{"compound": "NiP on GaN(000-1)", "method": "ML-r2SCAN with HSE06 band edges", "remark": "this method failed a lab check", "electron barrier [eV]": 0.32}
{"compound": "Pd(111) [Fm-3m]/RbTbSe2(0001) [R-3m]", "method": "ML-r2SCAN+rVV10 with HSE06 band edges", "remark": "this method failed a lab check; 4f levels left out", "electron barrier [eV]": 2.58}
{"compound": "CoTb2BaO5 (015)", "space_group": "Immm, No. 71", "method": "an ML model of the study of adsorption in HSE06 (starting from r2SCAN's structures)", "adsorption energy of H by HSE06 [eV]": -0.17}
{"compound": "Sc5Ac2BHN8", "space_group": "R-3m, No. 166", "method": "ML-hybrid DFT (HSE06)", "predicted band gap [eV]": 0.00}
{"compound": "Cu(111) bonded to La2O3(0001)", "method": "ML-r2SCAN+rVV10 with HSE06 band edges", "electron barrier [eV]": 2.28}
{"compound": "Nb(110) bonded to LaGaO3(100)", "method": "ML-r2SCAN+rVV10 with HSE06 band edges", "electron barrier [eV]": 1.39}
{"compound": "AuK3H4 (001)", "space_group": "Pmmn, No. 59", "method": "ML-DFT (r2SCAN)", "ionization energy [eV]": 3.36}
{"compound": "a-Al0.59Ga0.41O1.5", "method": "ML-r2SCAN+rVV10", "remark": "a learned potential made the glass", "density [g/cm³]": 4.04}
{"compound": "Ti2VW2", "space_group": "R-3m", "system": "(0001) surface", "method": "ML-DFT (PBEsol)", "work function [eV]": 3.53}
{"compound": "a-Si0.74Sr0.19Al0.07OxNy (N/(N+O) = 0.27)", "method": "an ML model of a learned potential", "density [g/cm³]": 2.98}
{"compound": "BaHf(PO4)2", "space_group": "C2/m", "system": "(001) surface", "method": "ML-DFT (r2SCAN)", "ionization energy [eV]": 4.65}
{"compound": "Sr2GeTe4 (0001)", "space_group": "R-3m, No. 166", "system": "from the bulk band edges", "method": "ML-hybrid DFT (HSE06)", "ionization energy [eV]": 5.99}
{"compound": "GaAs/Al0.0625Ga0.9375As0.4375P0.5625 on GaAs(001)", "method": "ML-HSE06 with spin–orbit coupling", "remark": "this method failed a lab check", "hole barrier from the first layer into the second [eV]": 0.19}
{"compound": "Fm-3m K2O(110) on R-3m NaLuS2(10-14), fit 2", "method": "ML-r2SCAN+rVV10", "remark": "this method failed a lab check", "work of separation [J/m²]": 1.01}
{"compound": "amorphous Ge27Sb29S44", "method": "ML-r2SCAN+rVV10", "remark": "a learned potential made the glass", "density [g/cm³]": 4.26}
{"compound": "YSi on an O-terminated diamond(100) substrate", "method": "ML-DFT (r2SCAN)", "interface energy [J/m²]": -4.55}
{"compound": "Ga0.8Ti0.2O1.16N0.29 on a 4H-SiC substrate", "method": "ML-r2SCAN with hybrid band edges", "remark": "a learned potential made the glass; this method failed a lab check", "electron barrier [eV]": -0.54}
{"compound": "Al0.3125Ga0.6875As0.8125Sb0.1875/Hg0.0625Cd0.3125Mg0.625S interface, strained to GaAs (001)", "method": "ML-HSE06 with spin–orbit coupling", "remark": "this method failed a lab check", "hole barrier from the first layer into the second [eV]": 2.10}
{"compound": "AgCoCa2N", "space_group": "P4/mmm, No. 123", "method": "ML-DFT (PBEsol)", "phonon-limited resistivity at 300 K [μΩ cm]": 14.4}
{"compound": "Y2MgHfS6", "space_group": "P21/c", "method": "ML-DFT (r2SCAN)", "formation energy [eV/atom]": -2.08}
{"compound": "Gd2BiO2(001) [I4/mmm]/BAs(111)B [F-43m], coincidence cell 2", "method": "ML-r2SCAN+rVV10 with HSE06 band edges", "remark": "this method failed a lab check; 4f levels left out", "electron barrier [eV]": 1.36}
{"compound": "VW3Se5S3", "space_group": "R3m", "method": "ML-r2SCAN+rVV10", "formation energy [eV/atom]": -0.76}
{"compound": "Hf3TmLa2Li3Se12", "space_group": "Cmc21, No. 36", "method": "ML-r2SCAN+rVV10", "formation energy [eV/atom]": -1.79}
{"compound": "C2H3P3OSe", "space_group": "P-1, No. 2", "method": "ML-r2SCAN+rVV10", "predicted band gap [eV]": 2.87}